Predictions of a model fitted to DFT for real and hypothetical materials:

Within ML-r2SCAN meta-GGA, La4AlHg (#166) is found to have a compression modulus of 39.0 GPa.
KTaTeO6 (#74) was studied in ML-r2SCAN meta-GGA, where its compression modulus equals 133 GPa.
Ca2PtAuAl4 (#38) was studied in ML-r2SCAN meta-GGA, where its compression modulus equals 72 GPa.
Within ML-r2SCAN+D4, PrNbCl (#164) is found to have a compression modulus of 42.9 GPa.
Nb3FeCl7 (#164) was studied in ML-r2SCAN+rVV10, where its compression modulus equals 34.3 GPa.
Within ML-r2SCAN meta-GGA, Mn2Co6H (#225) is found to have a compression modulus of 179 GPa.
NaCrF6 (#148) was studied in ML-r2SCAN+U+rVV10, where its compression modulus equals 19.2 GPa.
Within ML-r2SCAN+rVV10, AuGaSiO5 (#51) is found to have a compression modulus of 90 GPa.